amorphous Hf68Mg32 oxide was studied in ML-r²SCAN+rVV10 (remark: a learned potential made the glass), where its formation energy equals -3.5 eV/atom.

Within ML-r2SCAN meta-GGA, BiTiF7 (P21) (remark: without LO-TO splitting) is found to have a top zone-centre optical mode of 662 cm-1.

Within ML-r²SCAN+rVV10, the RhOCl bilayer (remark: this method failed a lab check) is found to have a reversible work of separation per unit interface area of 0.26 J m⁻².

Within ML-r2SCAN meta-GGA, La3Hf2Nb6Tl9 (Fmmm) is found to have an unscreened plasma frequency of 2.7 eV.